Y$_{3}$Ag$_{2}$Zn$_{9}$ (Immm), (114) surface plane by ML-r2SCAN meta-GGA → E$_{ad}$ of O using r²SCAN -2.13 eV
Y$_{3}$Co (Pnma), (010) surface plane by ML-RPBE → energy of hydrogen adsorption with the revised Perdew–Burke–Ernzerhof (RPBE) functional -0.93 eV
ZrHf$_{2}$C$_{2}$ (Immm), (103) surface plane by ML-r²SCAN+rVV10 → vacuum work function 3.59 eV
L12 tantalum trialuminide, (110) surface plane by ML-r2SCAN meta-GGA → specific surface energy 1.49 J/m²
bilayer GeS by ML-r²SCAN+rVV10 (remark: this method failed a lab check) → reversible work of separation per unit interface area 0.461 J/m²
glassy Hf$_{20.3}$Zr$_{12.6}$Si$_{2.1}$O$_{55.3}$N$_{9.8}$ by ML-r²SCAN+rVV10 (remark: a learned potential made the glass) → gravimetric density 7.80 g/cm³
La$_{2}$Hf$_{3}$Th$_{2}$SnO$_{15}$ (P1) by ML-r2SCAN meta-GGA → average lattice thermal conductivity κ$_{L}$ at 300 K without isotope scattering (Boltzmann transport equation, r2SCAN) 3.22 W m⁻¹ K⁻¹
Tb3WO6(BiO3) (P63), (10-11) surface, from the bulk band edges by ML-HSE06 hybrid DFT (remark: 4f levels left out) → E$_{vac}$ − E$_{VBM}$ 6.87 eV